Estimated by a model fitted to DFT

Compound	Theory	Remark	Work of separation [J/m²]
cubic Ta(100) on a hexagonal MoSe₂(0001) substrate	ML-r2SCAN+rVV10	this method failed a lab check: work of separation	1.8
cubic Bi₄Ge₃O₁₂(100) on a cubic Cs₂TeBr₆(100) substrate	ML-r2SCAN+rVV10	-	0.2